# ML estimates

When a (301)-oriented surface of GeSeS (I212121) (from the bulk band edges) is calculated with ML-r2SCAN+rVV10, the ionization potential is 6.33 eV.
When amorphous Ge15Sb18Se67 is calculated with an ML model of a learned potential, the ρ_mass is 4.55 g/cm³.
When Pt(111) (Fm-3m)/SrBi2Ta2O9(110) (Cmc21) is calculated with ML-r2SCAN+rVV10 (remark: this method failed a lab check), the W_sep is 1.14 J/m2.
When Cr2Al4Zn3O12 (I-4m2) is calculated with ML-DFT-HSE06, the estimated energy gap is 4.72 eV.
When Ca2MgAs2 (Cmc21) is calculated with ML-GW (G₀W₀@r2SCAN), the estimated energy gap is 2.41 eV.
When In5Pt (P-6m2) is calculated with ML-DFT-r2SCAN, the estimated energy gap is 0.00 eV.
When a dilute Fe dopant in ω-Hf is calculated with ML-DFT-r2SCAN, the enthalpy of solution from the pure element is 1.06 eV.
We ran ML-DFT-r2SCAN on a (110)-oriented surface of Al3Dy2LiO8 (P4332) and found that its surface energy γ is 1.55 J/m2.
We ran ML-DFT-r2SCAN on LiH5C3O4 (P21/c) and found that its ΔHf is -0.94 eV/atom.
When MnLu2O2Se2 (P-4m2) is calculated with ML-DFT-r2SCAN, the ΔHf is -2.65 eV/atom.
We ran ML-r2SCAN+rVV10 on a-Al0.52Mg0.38Ta0.1O1.41 (remark: a learned potential made the glass) and found that its mass density ρm is 3.91 g/cm³.
We ran ML-DFT-r2SCAN on a-SiO2/a-HfO2 (oxide layer: 50% Tm + 50% Sr) (remark: a learned potential made the glass; this method failed a lab check; the HfO2 is largely crystalline) and found that its threshold voltage shift ΔVth is -0.763 V.
When the In0.3125Al0.625Ga0.0625As0.625P0.375–In0.25Al0.75P0.5Sb0.5 heterointerface on In0.75Al0.25As0.1875P0.8125(001) is calculated with ML-HSE06+SOC (remark: this method failed a lab check), the conduction band offset Ec(In0.25Al0.75P0.5Sb0.5) − Ec(In0.3125Al0.625Ga0.0625As0.625P0.375) is 0.06 eV.
When Li3Si3SnSb3Te10 (Pm) (300 K) is calculated with ML-DFT-r2SCAN, the κL (isotopically pure) is 0.69 W/m·K.
We ran ML-HSE06, on the structure from r2SCAN+U on Sr2VCrO6 (P2) and found that its ε_inf is 5.81.
When a-SiO2/a-HfO2 (oxide layer: 50% Dy + 50% W) is calculated with ML-DFT-r2SCAN (remark: a learned potential made the glass; this method failed a lab check; the HfO2 is largely crystalline), the threshold voltage shift ΔVth is -0.214 V.
When a neutral O vacancy in Ba6Co2ON6 (R-3) (O-rich) is calculated with ML-DFT-r2SCAN, the formation energy is 4.79 eV.
When a dilute Pd solute in Pt (P63/mmc) is calculated with ML-DFT-r2SCAN, the enthalpy of solution from the pure element is -0.18 eV.
We ran ML-r2SCAN+rVV10 on Mo-terminated tungsten carbide-type MoC(0001) covered by Ir(111) (remark: this method failed a lab check) and found that its W_sep is 5.89 J/m2.
When the point defect La(Ba) in BaSb2B2O7 (R32) is calculated with ML-DD-RSH-CAM (remark: further charges may be stable), the E(0/-1) - E_VBM is 4.39 eV.
We ran ML-r2SCAN+rVV10 with HSE06 band edges on a Pb(100) contact to 1L BiOCl (remark: this method failed a lab check) and found that its Ec − EF at the interface is -0.30 eV.
We ran ML-DFT-HSE06 on RhEr2Ba3O9 (P-3m1) (remark: 4f levels left out) and found that its estimated energy gap is 1.29 eV.
When a-Ta0.56Hf0.36Zr0.08O2.28 is calculated with ML-r2SCAN+rVV10 (remark: a learned potential made the glass), the energy of formation ΔEf is -3.31 eV/atom.
When Pm-3m AuZn(111) on P63mc ZnO(10-10) is calculated with ML-r2SCAN+rVV10 with HSE06 band edges (remark: this method failed a lab check), the Ec − EF at the interface is 0.16 eV.
We ran ML-DFT-r2SCAN on the (331) surface of Sr2Au6Ga (Fm-3m) and found that its workfunction is 3.66 eV.
We ran ML-DFT-r2SCAN on a-Nb0.72Si0.25Al0.03O2.34 (remark: a learned potential made the glass) and found that its static dielectric constant is 14.9.
We ran ML-DFT-r2SCAN on a (201)-oriented surface of Rh4Ag6Ni5Co2 (C2) and found that its surface energy γ is 1.48 J/m2.
When LaBiZn2As2O2 (P4mm) is calculated with ML-DFT-r2SCAN, the electron band mass is 0.168 m_0.
We ran ML-r2SCAN+rVV10 on Ca3InTe4 (Pmmm) and found that its plasma energy is 2.33 eV.
We ran ML-r2SCAN with hybrid band edges on amorphous Pr0.7Zn0.3O1.35 on InGaAs2 (remark: a learned potential made the glass; this method failed a lab check; 4f levels left out) and found that its conduction band offset (Pr0.7Zn0.3O1.35 relative to InGaAs2) is 2.17 eV.
When GeS(100) (Pnma) with a ScAlN2(010) (Pmc21) [wurtzite (10-10)] overlayer is calculated with ML-r2SCAN+rVV10 with HSE06 band edges, the valence band offset Ev(ScAlN2) − Ev(GeS) is -1.48 eV.
We ran ML-HSE06+SOC on the InGaN (In content 12.5%)–AlGaN (Al content 18.75%) heterointerface on In0.125Al0.875N(10−10) (remark: this method failed a lab check) and found that its conduction band offset Ec(Al0.1875Ga0.8125N) − Ec(In0.125Ga0.875N) is 0.54 eV.